A fitted model's guesses for known or invented materials (not calculations).

Rb9Ta3Te2Se4S6 (P21/c)
functional: ML-DFT-r2SCAN
shear modulus: 6.1 GPa